Surrogate-model predictions

Formula & Method & Remark & Result \\
\hline
HfO$_2$(110) (Fm$\bar{3}$m)/CsAu(110) (Pm$\bar{3}$m) interface & estimated r²SCAN+rVV10 & - & separation work 0.66 J m⁻² \\
Cmcm BaPd(010) on P63/mmc Zr2N2S(0001) & estimated r²SCAN+rVV10 & this method failed a lab check: work of separation & separation work 0.94 J m⁻² \\
TiN(100) (Fm$\bar{3}$m)/Na$_2$S(110) (Fm$\bar{3}$m) interface & estimated r²SCAN+rVV10 & this method failed a lab check: work of separation & separation work 0.49 J m⁻² \\
P63/mmc NiSb(0001) on Pnma Ni2Si(101) & estimated r²SCAN+rVV10 & - & separation work 3.65 J m⁻² \\
LaNi$_2$(110) (Fd$\bar{3}$m)/Rh(111) (Fm$\bar{3}$m) interface & estimated r²SCAN+rVV10 & - & separation work 4.03 J m⁻² \\
ZrSi$_2$(001) (Cmcm)/Ir$_2$Si(010) (Pnma) interface & estimated r²SCAN+rVV10 & - & separation work 3.99 J m⁻² \\
CoSi$_2$(110) (fluorite type) covered by Pt$_3$Sn(111) & estimated r²SCAN+rVV10 & this method has passed no lab check, and failed one on pairs that react & ideal work of separation (W$_{sep}$) 3.17 J m⁻² \\
PrH$_2$(110) (Fm$\bar{3}$m)/Al(100) (Fm$\bar{3}$m) interface & estimated r²SCAN+rVV10 & - & separation work 1.26 J m⁻² \\
P4/nmm PbClF(001) on R-3m RbLuS2(0001) & estimated r²SCAN+rVV10 & - & separation work 0.21 J m⁻² \\
Fm-3m Co(100) on Pmc21 AlGaN2(010) [wurtzite (10-10)] & estimated r²SCAN+rVV10 & this method failed a lab check: work of separation & separation work 2.43 J m⁻² \\
WSi$_2$(001) (I4/mmm)/CdSe(10$\bar{1}$0) (P6$_3$mc) interface & estimated r²SCAN+rVV10 & this method failed a lab check: work of separation & separation work 1.01 J m⁻² \\
IrO$_2$(100) (P4$_2$/mnm)/TaSi$_2$(10$\bar{1}$0) (P6$_4$22) interface & estimated r²SCAN+rVV10 & - & separation work 4.11 J m⁻² \\
CdGeAs$_2$(100) (I$\bar{4}$2d)/ZnGa$_2$Te$_4$(100) (I$\bar{4}$) interface & estimated r²SCAN+rVV10 & - & separation work 1.23 J m⁻² \\
P63/mmc AuSn(10-10) on Pnma SrZrO3(010) & estimated r²SCAN+rVV10 & this method failed a lab check: work of separation & separation work 0.82 J m⁻² \\
Mg(10$\bar{1}$0) (P6$_3$/mmc)/YCuS$_2$(100) (Pnma) interface & estimated r²SCAN+rVV10 & this method failed a lab check: work of separation & separation work 0.7 J m⁻² \\
P-31m Ta2N(0001) on P-3m1 SrMg2Sb2(0001) & estimated r²SCAN+rVV10 & this method failed a lab check: work of separation & separation work 1.97 J m⁻² \\